Estimated by a model fitted to DFT

- P63/mcm Zr5Si3(10-11)/Fm-3m SrF2(110): estimated r2SCAN+rVV10 (remark: this method failed a lab check: work of separation) separation work 0.92 J/m^2
- F-43m ZnSe(100) on P-3m1 SrZn2P2(10-11): estimated r2SCAN+rVV10 separation work 0.88 J/m^2
- Fm-3m Rh2P(111)/Pbam Ru5Si3(100): estimated r2SCAN+rVV10 separation work 3.69 J/m^2
- Fm-3m ZrC(100)/Fm-3m LaSb(100): estimated r2SCAN+rVV10 separation work 1.59 J/m^2
- CuZn(110) coating on V-terminated V3Si(001) (A15 structure): estimated r2SCAN+rVV10 (remark: this method has passed no lab check, and failed one on pairs that react) ideal work of separation (W_sep) 3.28 J/m^2
- Pmmn Cu3Sn(021) on Pmmn TaNi3(010): estimated r2SCAN+rVV10 separation work 3.56 J/m^2
- Fm-3m LaN(100) on I4/mcm Ba3SiO5(001): estimated r2SCAN+rVV10 separation work 0.72 J/m^2
- P63/mmc Ti3Al(10-10)/P42/mnm MoO2(100): estimated r2SCAN+rVV10 separation work 4.21 J/m^2